Approximate values from a learned model for known or invented materials (not simulated directly):

Task: estimate the ML-r2SCAN with hybrid band edges result for a-Dy0.9Ta0.1O0.97N0.42 in contact with 4H-SiC (remark: a learned potential made the glass; this method failed a lab check; 4f levels left out).
Answer: electron barrier -0.25 eV

Task: estimate the ML-r2SCAN+rVV10 with HSE06 band edges result for the HfIr3 (110) [Pm-3m]/YVO4 (100) [I4_1/amd] interface (remark: this method failed a lab check).
Answer: electron barrier 0.46 eV

Task: estimate the ML-r²SCAN result for BaGa4As4S [R3m].
Answer: electronic permittivity by r2SCAN 10.3

Task: estimate the ML-r²SCAN result for a neutral Rh vacancy in LaY2Rh3 [P-3m1] (Rh-rich).
Answer: formation energy 1.30 eV

Task: estimate the ML-DD-RSH-CAM with spin-orbit coupling result for BiTiTaO6 [P2_1].
Answer: estimated band gap 4.31 eV

Q: What does ML-r²SCAN give for Cs3TcH8 [I-42m]?
A: The electron effective mass is 1.37 electron masses.

Q: What does ML-r2SCAN+U give for NbVNi2As2O12 [P4_2nm]?
A: The electron effective mass is 2.34 electron masses.

Task: estimate the ML-r²SCAN result for LaMgGaGe2 [P3m1].
Answer: shear modulus 41.5 GPa

Task: estimate the ML-r2SCAN with HSE06's shift result for amorphous Al29Sr29Hf25Nb17 oxide (remark: a learned potential made the glass; this method failed a lab check).
Answer: estimated Tauc gap 4.78 eV

Task: estimate the ML-r2SCAN with HSE06's shift result for a-YSiTeOx (Y:Si:Te = 50:35:15) (remark: a learned potential made the glass; this method failed a lab check).
Answer: estimated Tauc gap 4.57 eV

Q: What does ML-r²SCAN give for the (001) Ta5Co4P4 surface [I4/m]?
A: The work function is 4.21 eV.

Task: estimate the ML-r²SCAN result for Mg3La on AlP(001).
Answer: interface energy -0.29 J/m²

Q: What does ML-HSE give for a-Ge–As–Sb–Te (23 at.% Ge, 21 at.% As, 29 at.% Sb and 27 at.% Te) (remark: a learned potential made the glass)?
A: The estimated gap without tail states is 1.26 eV.

Q: What does ML-r²SCAN give for the (100) BaRu2Ga3 surface [Cmcm]?
A: The work function is 2.45 eV.

Task: estimate the ML-r2SCAN+rVV10 with HSE06 band edges result for Al5C3N (0001) [P6_3/mmc] covered by Mg3Sb2 (10-11) [P-3m1], coincidence cell 2.
Answer: valence offset (film less substrate) 1.51 eV

Task: estimate the ML-r2SCAN with HSE06 band edges result for a Mn-on-Sc substitution (Mn_Sc) in Y3ScO6 [Cmc2_1] (remark: further charges may be stable).
Answer: transition level above valence band (+1/0) 2.04 eV

Task: estimate the ML-r²SCAN result for SiO2/HfO2 (amorphous, oxide dipole layer with Ca/Ta = 75/25) (remark: a learned potential made the glass; this method failed a lab check; the HfO2 is largely crystalline).
Answer: threshold shift -0.703 V

Task: estimate the ML-r²SCAN result for a-Al2O3 with a crystalline TaWN2 overlayer (remark: a learned potential made the glass; this method failed a lab check).
Answer: effective work function 4.83 eV

Q: What does ML-HSE give for N on Sb's site in In3AlSb4 [I-42m] (remark: further charges may be stable)?
A: The transition level above valence band (0/-1) is 0.69 eV.

Q: What does ML-r2SCAN+rVV10 give for a NbBO4 (110) [I4_1/amd]/SiS2 (100) [Ibam] junction (remark: this method failed a lab check)?
A: The work of separation is 0.19 J/m².

Q: What does an ML model of the study of adsorption in HSE06+D4 (starting from r2SCAN's structures) give for the (010) Ag2BeGeSeS3 surface [Cm]?
A: The adsorption energy of CO by HSE06+D4 is -0.65 eV.

Q: What does ML-GGA-PBEsol give for the (134) HfMo7N12 surface [Cm]?
A: The surface energy is 1.96 J/m².

Q: What does ML-r²SCAN give for Ca2Y3In15Cu16Ni24 [Pnnm]?
A: The plasma frequency is 3.37 eV.

Task: estimate the ML-r²SCAN result for a-ZrO2 with a Mo3Ru overlayer (remark: a learned potential made the glass).
Answer: unrelaxed work of separation 2.91 J/m²